Estimates for ideal, clean interfaces

{"formula": "tetragonal Zr3Te(110)/cubic PaIr3(110) interface", "xc": "ML-r2SCAN+rVV10", "work of separation [J/m^2]": 5.96}